Output of a DFT surrogate for possibly hypothetical materials.

crystal	theory	remark	interfacial cleavage energy [J m⁻²]
Ce(111) on Ta2O5(110) (B-type pentoxide structure)	ML-r2SCAN+rVV10	this method failed a lab check	2.14
Ag(111)/Sn-ended SrSnO3(010) (orthorhombic perovskite structure)	ML-r2SCAN+rVV10	this method failed a lab check	1.22
Fe(110)/TiO2-ended BaTiO3(001) (cubic perovskite structure)	ML-r2SCAN+rVV10	this method failed a lab check	2.23
Ni(111)/Ti-ended Ti2SnC(0001) (211 MAX structure)	ML-r2SCAN+rVV10	this method failed a lab check	5.26
Tl(0001)/GaN(10−10) (wurtzite structure)	ML-r2SCAN+rVV10	this method failed a lab check	0.95
CuAu(101) on Mo2C(111) (ζ-Fe2N structure)	ML-r2SCAN+rVV10	this method failed a lab check	2.90
La(001) on Li3PO4(110) (lithiophosphate structure)	ML-r2SCAN+rVV10	this method failed a lab check	0.65
Al3Sc(111)/LaAlO3(10−10) (rhombohedral perovskite structure)	ML-r2SCAN+rVV10	this method failed a lab check	1.09
TiN(001)/Cu2O(111) (cuprite structure)	ML-r2SCAN+rVV10	this method failed a lab check	1.83
Au(001)/CaF2(111) (fluorite structure)	ML-r2SCAN+rVV10	this method failed a lab check	0.42
Pt3Sn(111)/VB(111) (CrB structure)	ML-r2SCAN+rVV10	this method failed a lab check	3.77
Cu(111) on GaPO4(01−12) (berlinite structure)	ML-r2SCAN+rVV10	this method failed a lab check	0.87